Estimates, from a fitted model

# ML-estimated band gap [eV]
Ce2.4La0.6AgGeS7, 2.2
Zn2NF, 3.3
K0.39Na0.61Cl, 8.3
GdCu4B3O10, 2.5
CaTb2Fe2O7, 2.0
C0.97N0.03, 2.6
Sb0.8Nb0.2O2, 3.2
Cd0.95Zn0.05SnCu2S4, 1.4
KYbZnS3, 2.5
ScRbY4S8, 2.2
La3AgGeTe7, 1.1
Na0.3Li0.7AlS2, 4.5
Ti0.9La0.1O2 (I41/amd), 3.2
In4Ga3Ag3Hg6S18, 1.8
Fe0.1666Lu0.0034ZrSe2, 0.44
Co2ScSbO6, 2.4